Approximate values from a learned model for possibly hypothetical materials (not calculations).

amorphous Zn0.88Lu0.12O0.42N0.42 was studied in ML-r2SCAN+rVV10 (remark: a learned potential made the glass), where its formation energy equals -1.09 eV/atom. Within ML-r2SCAN, BaAlTaSi2N5 in #8 is found to have an energy of formation of -1.24 eV per atom. Within ML-r2SCAN+U, a neutral Ca vacancy in Ca2MoO4 in Pbca (Ca-rich) is found to have a defect formation energy of 5.15 eV. Ti3Ge3HN5 in #132 was studied in ML-HSE06, where its estimated band gap equals 0.00 eV.